Estimates, from a fitted model

# ML-estimated thermal conductivity [W/(m K)]; ML-estimated Debye temperature θ_D [K]; ML-estimated bulk modulus [GPa]; ML-estimated hardness [HV]
MgH4N4O6, 1.8 350 21.4 123
CsSn2I0.75Cl4.25, 0.42 142 15.3 53
orthorhombic Mg0.94Zn0.06SiN2Yb0.02O0.03 (Pna2_1), 16 855 181 1718
Zn0.8Be0.2Se, 5.0 294 71 226
intermetallic Gd6CoBi2, 2.6 176 49.5 244
CsLiFeSi4O10, 1.9 427 63 669
B1.84As0.16S3, 4.3 302 20.9 317
strontium hafnium sulfide (Sr4Hf3S10), 1.2 292 74 327
Tb2O2(CO3), 2.4 412 127 624
Ag3TaS3.67Se0.33, 0.63 156 25.9 145
GeBeP2, 56 554 93 1228
C2/m Eu2Ge2O7, 4.7 374 117 757
B4Ti3O12, 6.9 633 104 975
cubic Cu3NbS3.3Se0.7 (P-43m), 3.0 285 45.4 358
P-3 InSiSe3, 1.3 199 36.5 200
HoBiS2O, 1.9 224 74 247
ordered Cs1.5Li0.5Te, 0.67 116 13.0 66
Sr3Tl4O9, 1.8 283 114 421
LiY0.14Lu0.86F4, 3.9 365 86 262
NbSiTe3, 1.4 217 41.2 247
orthorhombic EuAg2GeSe4 (I222), 0.56 164 39.1 157
ScZn2SCl5, 1.4 219 22.2 143
zinc palladium phosphide (ZnPd10P3), 18 261 169 465
BaNi(CO3)2, 2.7 391 72 414